Predictions of a model fitted to DFT for real and hypothetical materials (not calculations)

We ran ML-r2SCAN+U on rhombohedral Rb2Cu3PdF12 in R-3m, rhombohedral and found that its largest local spin moment inside an integration sphere is 0.79 Bohr magnetons.
When monoclinic C12H8Cl2MnN4 in P21/c, monoclinic is calculated with ML-r2SCAN+rVV10, the largest local spin moment inside an integration sphere is 4.26 Bohr magnetons.
We ran ML-r2SCAN+U on monoclinic Mn3HfO8 in Cc, monoclinic and found that its largest local spin moment inside an integration sphere is 2.64 Bohr magnetons.
When Pu3AlC in Pm-3m is calculated with ML-r2SCAN, the largest local spin moment inside an integration sphere is 4.65 Bohr magnetons.
We ran ML-r2SCAN on monoclinic MgNbPdIr in P2/m, monoclinic and found that its largest local spin moment inside an integration sphere is 0.33 Bohr magnetons.
We ran ML-r2SCAN on KGdMo2O8 in P-1 and found that its largest local spin moment inside an integration sphere is 6.89 Bohr magnetons.
When FrK4Ru2Br12Cl5 in P-1 is calculated with ML-r2SCAN+rVV10, the largest local spin moment inside an integration sphere is 1.39 Bohr magnetons.
We ran ML-r2SCAN on monoclinic V6Ge3F in P21/m, monoclinic and found that its largest local spin moment inside an integration sphere is 1.30 Bohr magnetons.
We ran ML-r2SCAN on tetragonal Y40Co7Sb24Ir in I-4m2, tetragonal and found that its largest local spin moment inside an integration sphere is 1.46 Bohr magnetons.
When MnZn2SnC in C2/m is calculated with ML-r2SCAN, the largest local spin moment inside an integration sphere is 2.83 Bohr magnetons.
When triclinic V5W3O20 in P-1, triclinic is calculated with ML-r2SCAN+U, the largest local spin moment inside an integration sphere is 0.77 Bohr magnetons.
We ran ML-r2SCAN+U on tetragonal TiIr2Se6 in P42/mnm, tetragonal and found that its largest local spin moment inside an integration sphere is 0.41 Bohr magnetons.
We ran ML-r2SCAN+U on monoclinic Mn3O2(BrO3) in P2/m, monoclinic and found that its largest local spin moment inside an integration sphere is 3.38 Bohr magnetons.
We ran ML-r2SCAN+U on rhombohedral Sr3Fe2S6 in R-3c, rhombohedral and found that its largest local spin moment inside an integration sphere is 3.68 Bohr magnetons.
When monoclinic HgRuH2Cl8 in C2/m, monoclinic is calculated with ML-r2SCAN+rVV10, the largest local spin moment inside an integration sphere is 1.24 Bohr magnetons.
When monoclinic Mn2Ge3O8 in C2/m, monoclinic is calculated with ML-r2SCAN+U, the largest local spin moment inside an integration sphere is 4.18 Bohr magnetons.
We ran ML-r2SCAN on monoclinic RhCoSi2 in P21, monoclinic and found that its largest local spin moment inside an integration sphere is 0.65 Bohr magnetons.
We ran ML-r2SCAN on monoclinic Ca2CuAgCl10 in P21/c, monoclinic and found that its largest local spin moment inside an integration sphere is 0.55 Bohr magnetons.
When monoclinic Nb2Mo4Al3C3 in C2/c, monoclinic is calculated with ML-r2SCAN, the largest local spin moment inside an integration sphere is 0.24 Bohr magnetons.
When monoclinic Si2Ni3Pt4Rh in P21, monoclinic is calculated with ML-r2SCAN, the largest local spin moment inside an integration sphere is 0.65 Bohr magnetons.
When UAu2Sn in I4/mmm is calculated with ML-r2SCAN, the largest local spin moment inside an integration sphere is 2.53 Bohr magnetons.
When tetragonal Ba5Sr6Ga3Si5Ni3 in I4/mmm, tetragonal is calculated with ML-r2SCAN, the largest local spin moment inside an integration sphere is 0.23 Bohr magnetons.
We ran ML-r2SCAN on tetragonal V2CoPd in P4/mmm, tetragonal and found that its largest local spin moment inside an integration sphere is 1.27 Bohr magnetons.
When tetragonal Hf3Zn9Cu3Rh2Au9 in P4mm, tetragonal is calculated with ML-r2SCAN, the largest local spin moment inside an integration sphere is 0.38 Bohr magnetons.